Estimates for ideal, clean interfaces

ML-r²SCAN+rVV10 run on zirconium monotelluride (10-11) on a barium bromide (001) substrate (remark: this method failed a lab check: work of separation) finished: work of separation W_sep = 0.75 J m-2